crystal & space group & functional & remark & ω$_{max}$(Γ) [cm⁻¹] \\
\hline
Sn2B2As4O13 & Pba2 & ML-HSE06 & without LO-TO splitting & 1367 \\
Hg$_{2}$Se & Cmcm, orthorhombic & ML-r2SCAN+rVV10 & without LO-TO splitting & 185 \\
Ge$_{8}$STe$_{7}$ & R3m, rhombohedral & ML-r2SCAN+rVV10 & without LO-TO splitting & 221 \\
Ag2HNbO4 & R3, no. 146 & ML-r2SCAN & without LO-TO splitting & 2361 \\